Estimates for ideal, clean interfaces

Calculations on trigonal Ti<sub>6</sub>O(10-10) grown on B2 SmRh(110) with estimated r2SCAN+rVV10 yield an interface separation energy of 3.38 J/m².
With estimated r2SCAN+rVV10, we obtain for RuAl(110)/NiGe(210) (MnP type) (remark: this method has passed no lab check, and failed one on pairs that react) a work of interfacial separation per unit area of 3.2 J/m².